Output of a DFT surrogate for possibly hypothetical materials (not calculations).

TiSi on CdSe(000-1) was studied in ML-r²SCAN, where its interfacial energy σ equals 0.2 J m⁻².
RhSn on top of Ge(001) was studied in ML-r²SCAN, where its interfacial energy σ equals 0.7 J m⁻².